Crystal	Space group	Theory	Remark	Highest optical phonon frequency at Γ [cm⁻¹]
Rb₉AsP₂O₉	P1̄	ML-r2SCAN	without LO-TO splitting	996
double perovskite TaScSr₂O₆	P2₁/c	ML-r²SCANh	without LO-TO splitting	850
dilithium oxide (Li₂O)	P3̄	ML-r2SCAN	without LO-TO splitting	656
magnesium polonide (MgPo)	F4̄3m	ML-r²SCAN+rVV10	without LO-TO splitting	227